# Output of a DFT surrogate for real and hypothetical materials (not calculations)

Within ML-r2SCAN+D3, melt-quenched amorphous germanium-silicon-sulfur (51 at.% Ge, 16 at.% Si and 33 at.% S) (remark: a learned potential made the glass) is found to have a ΔE_form of -0.15 eV per atom.
the Fe(100)–ML BiOI interface was studied in ML-r2SCAN+rVV10 with HSE06 band edges (remark: this method failed a lab check), where its n-type barrier height equals -0.70 eV.
A neutral Te vacancy in Be4Tl6ZnSn3Te14 [Pnma] (Te-rich) was studied in ML-r2SCAN+rVV10, where its defect formation enthalpy ΔH_f equals 1.27 eV.
Within ML-DFT (r2SCAN), the (110) surface of Pd6PtZn [P4/mmm, tetragonal] is found to have an electron work function of 4.86 eV.